Output of a DFT surrogate:

film of orthorhombic LiC (101) on cubic SiGe (110), coincidence cell 2 / ML-r2SCAN+rVV10 (remark: this method failed a lab check) / ideal work of separation 0.72 J/m2
film of cubic KMgF3 (110) on cubic Sr3SnO (110) / ML-r2SCAN+rVV10 (remark: this method failed a lab check) / ideal work of separation 0.65 J/m2
film of cubic Al (111) on orthorhombic SiSe2 (100), coincidence cell 2 / ML-r2SCAN+rVV10 (remark: this method failed a lab check) / ideal work of separation 0.22 J/m2
Cmcm CrB(111) on Fm-3m Ag(110) / ML-r2SCAN+rVV10 (remark: this method failed a lab check) / ideal work of separation 2.30 J/m2
P-3m1 TiTe2(0001) on I-42d CuGaS2(101), fit 2 / ML-r2SCAN+rVV10 (remark: this method failed a lab check) / ideal work of separation 0.26 J/m2
film of hexagonal Ta2AlC (0001) on cubic Si (100), coincidence cell 2 / ML-r2SCAN+rVV10 (remark: this method failed a lab check) / ideal work of separation 3.96 J/m2
film of SiC (110) (F-43m) on tetragonal PrOCl (001) / ML-r2SCAN+rVV10 (remark: this method failed a lab check) / ideal work of separation 0.50 J/m2
film of TiO2 (110) (P4_2/mnm) on hexagonal Ti (0001), coincidence cell 3 / ML-r2SCAN+rVV10 (remark: this method failed a lab check) / ideal work of separation 3.51 J/m2
film of cubic ScPt (110) on rhombohedral NaInSe2 (10-14) / ML-r2SCAN+rVV10 (remark: this method failed a lab check) / ideal work of separation 1.27 J/m2
film of tetragonal Sr2Nb5O9 (001) on orthorhombic InGaN2 (100) [wurtzite (11-20)] / ML-r2SCAN+rVV10 (remark: this method failed a lab check) / ideal work of separation 2.03 J/m2
film of rhombohedral Al2O3 (0001) on cubic Xe (111) / ML-r2SCAN+rVV10 (remark: this method failed a lab check) / ideal work of separation 0.22 J/m2
film of cubic HoAuSn (100) on cubic InP (110) / ML-r2SCAN+rVV10 (remark: this method failed a lab check) / ideal work of separation 1.25 J/m2
film of tetragonal BaHCl (001) on cubic GaN (110) / ML-r2SCAN+rVV10 (remark: this method failed a lab check) / ideal work of separation 0.57 J/m2
film of orthorhombic CaSO4 (010) on rhombohedral Zn2SiO4 (21-31) / ML-r2SCAN+rVV10 (remark: this method failed a lab check) / ideal work of separation 0.82 J/m2
film of cubic Na (111) on rhombohedral YOF (0001) / ML-r2SCAN+rVV10 (remark: this method failed a lab check) / ideal work of separation 0.25 J/m2
film of hexagonal ZrTe (10-11) on orthorhombic CuTe (001) / ML-r2SCAN+rVV10 (remark: this method failed a lab check) / ideal work of separation 1.37 J/m2
film of orthorhombic SrHfO3 (010) on tetragonal SnO2 (100) / ML-r2SCAN+rVV10 (remark: this method failed a lab check) / ideal work of separation 1.65 J/m2
film of orthorhombic Si2N2O (110) on hexagonal Re (0001) / ML-r2SCAN+rVV10 (remark: this method failed a lab check) / ideal work of separation 2.52 J/m2
film of cubic BaO (100) on GaSe (0001) (P-6m2), coincidence cell 2 / ML-r2SCAN+rVV10 (remark: this method failed a lab check) / ideal work of separation 0.31 J/m2
film of cubic AlP (110) on orthorhombic Cu3Al (100) / ML-r2SCAN+rVV10 (remark: this method failed a lab check) / ideal work of separation 1.77 J/m2
Pm-3m BaZrO3(100) on P63/mmc Zr(10-10) / ML-r2SCAN+rVV10 (remark: this method failed a lab check) / ideal work of separation 2.52 J/m2
film of hexagonal MoP (0001) on tetragonal Cu2ZnSnS4 (100) / ML-r2SCAN+rVV10 (remark: this method failed a lab check) / ideal work of separation 3.03 J/m2
film of cubic Cu2O (110) on cubic Al (111), coincidence cell 4 / ML-r2SCAN+rVV10 (remark: this method failed a lab check) / ideal work of separation 2.40 J/m2
film of orthorhombic ScGe (010) on cubic CdTe (110) / ML-r2SCAN+rVV10 (remark: this method failed a lab check) / ideal work of separation 0.93 J/m2